formula; space group; functional; double refraction at long wavelengths
ZrH7ClCuN2O6; Pnma; ML-r²SCAN+rVV10 shifted to the HSE06 gap; 0.05
K3DyAs2Se8; C2/c; ML-r²SCAN+rVV10 shifted to the HSE06 gap; 0.16
VKTl2Br6; P-1; ML-r²SCAN+U+rVV10 shifted to the HSE06 gap; 0.04
MgBaGeTe4; Fdd2; ML-r²SCAN+rVV10 shifted to the HSE06 gap; 0.18
ZnC2O2N2Sb6Cl2; P-1; ML-r²SCAN+rVV10 shifted to the HSE06 gap; 0.3
Zn3FrBr7; P-1; ML-r²SCAN+rVV10 shifted to the HSE06 gap; 0.03
MnHfO4; I-4m2; ML-r²SCAN+U shifted to the HSE06 gap; 0.11
ZrCrCuS4; Cm; ML-r²SCAN shifted to the HSE06 gap; 0.3